{"compound": "zinc-tellurium-selenium glass (30 at.% Zn, 55 at.% Te and 15 at.% Se)", "method": "ML-r²SCAN", "remark": "a learned potential made the glass", "zero-frequency dielectric constant": 20.8}
{"compound": "amorphous Nb70Al13P11Si6 oxide", "method": "ML-r²SCAN", "remark": "a learned potential made the glass", "zero-frequency dielectric constant": 15.5}
{"compound": "amorphous Hf50Mo29Ba21 oxide", "method": "ML-r²SCAN", "remark": "a learned potential made the glass", "zero-frequency dielectric constant": 15.0}
{"compound": "Zr-Hf-La-Ti-O glass (cation ratio Zr:Hf:La:Ti = 33:24:23:20)", "method": "ML-r²SCAN", "remark": "a learned potential made the glass", "zero-frequency dielectric constant": 23.3}